Neural-network predictions for possibly hypothetical materials.

We ran ML-r2SCAN meta-GGA on a-ZrO2 with a MoIr overlayer (remark: a learned potential made the glass; this method failed a lab check) and found that its effective work function is 4.3 eV. When crystalline W3HfC4 on amorphous HfO2 is calculated with ML-r2SCAN meta-GGA (remark: a learned potential made the glass; this method failed a lab check), the effective work function is 4.0 eV.